# Neural-network predictions for materials that may not exist (not calculations)

We ran ML-r2SCAN shifted to the HSE06 gap on NaTl$_{3}$Se$_{2}$O$_{8}$ in P$\bar{3}$m1 and found that its Δn(λ → ∞) is 0.035.